# Learned estimates of DFT results for possibly hypothetical materials

[ML-r2SCAN+rVV10 with HSE06 band edges] Pb₂AcPaSe₆ (R3, no. 146), Pb_Ac defect (remark: further charges may be stable): (+/0) charge transition level above the VBM = 0.33 eV
[ML-r2SCAN+rVV10 with HSE06 band edges] Cu(111)/Ba₂CaWO₆(101) (remark: this method failed a lab check): n-type barrier height = 1.93 eV
[an ML model of a dielectric-dependent hybrid+SOC] β-Ga2O3/β-Al1.25In0.5Ga0.25O3 on β-Al1.5In0.5O3(001) (remark: this method failed a lab check): ΔEc (β-Al₁.₂₅In₀.₅Ga₀.₂₅O₃ relative to β-Ga₂O₃) = 0.44 eV
[ML-r2SCAN+rVV10] Sr7As3 (P63mc): predicted band gap Eg = 0.00 eV
[ML-r2SCAN] Co₄IrPd₄ (R3m, no. 160): bulk modulus B0 = 202 GPa
[an ML model of a learned potential] amorphous SiAsS (atomic ratio Si:As:S = 37:21:42): density = 2.28 g cm⁻³
[ML-r2SCAN+rVV10] MoB2S4 (I41/acd): E_form = -0.62 eV/atom
[ML-r2SCAN] BaCuIn₃ (I-42m, no. 121): predicted band gap Eg = 0.00 eV